{"compound": "MnSiSeS2", "space_group": "P-1", "method": "ML-r²SCAN and r²SCAN+rVV10", "εs": 8.5}
{"compound": "amorphous Si69Cu31 oxynitride with 13% N", "method": "ML-r²SCAN+rVV10", "remark": "a learned potential made the glass", "formation energy per atom (E_form) [eV/atom]": -2.32}